Rough figures, taken from calculations and perturbed at random.

If you need the E_seg (relative to bulk GaAs) for the GaAs/Ge(110) heterojunction with Li incorporated interstitially at the interface (1.46×10¹⁴/cm²), approximate HSE06 hybrid DFT gives about -0.1 eV.
Density functional theory with approximate HSE06 hybrid DFT puts the (+/0) charge transition level below the CBM for interstitial C next to interstitial C in diamond cubic Si (Fd-3m) (remark: at or just beyond a band edge in HSE06) at about 1.80 eV.
Next is Cd replacing Al, Ga or In at the interface of In0.5Al0.5P grown on (001) In0.5Ga0.5P (1.55×10¹⁴/cm²), where approximate HSE06 hybrid DFT puts the ΔE (substituting for Ga in bulk In0.5Ga0.5P, relative to the main interface site) at 0.04 eV.
Approximate r2SCAN (VASP, relaxed) predicts the dopant segregation energy referenced to the bulk for C for Ge in plane 2 (site 2, with 4 Ge as neighbours) at a contact of amorphous Ti0.50Ge0.50 on Ge, sample 1 to be about 0.09 eV.
In the approximate HSE06 hybrid DFT description of the N-Hf pair (NO–HfZr) in monoclinic ZrO2, the (4+/2+) charge transition level below the CBM is about 3.58 eV.
For As on Si's site next to Ge on Si's site in alpha-quartz SiO2 (P3221), we find the approximate r2SCAN meta-GGA metastable (0/-) charge transition level above the VBM to be about 3.17 eV.
The approximate r2SCAN+rVV10 result for the work of separation of Ibam SiS2(100) on R-3m AgScO2(0001) is 0.55 J/m².
